crystal, symmetry, case, theory, remark, result
amorphous 57.9SiO2-32.8GeO2-9.3Li2O (mol%), -, -, ML-r²SCAN+rVV10, a learned potential made the glass, modulus of elasticity in tension 61 GPa
Mg5ZnIn6, Immm, -, ML-r2SCAN meta-GGA, -, estimated energy band gap 0.00 eV
V7Pd, "I4/mmm, No. 139", -, ML-r2SCAN meta-GGA, -, shear modulus 64 GPa
ZrTe2 (0001)/RbNdO2 (0001), -, -, ML-r²SCAN+rVV10 with HSE06 band edges, this method failed a lab check; 4f levels left out, Schottky barrier to the conduction band 4.11 eV
amorphous Hf0.88Y0.12O1.363N0.385, -, -, ML-r²SCAN with HSE06's shift, a learned potential made the glass; this method failed a lab check, estimated Tauc-plot optical bandgap 3.86 eV
Cs2Au3Se4, Fmmm, (100) surface, ML-r2SCAN meta-GGA, -, E_vac − E_VBM 4.34 eV
amorphous B45Ta39Hf16 oxide, -, -, ML-r²SCAN with HSE06's shift, a learned potential made the glass; this method failed a lab check, estimated Tauc-plot optical bandgap 5.02 eV
CdIn2O2S2(311) slab, "F-43m, No. 216", -, ML-r2SCAN meta-GGA, -, surface energy γ 0.75 J m-2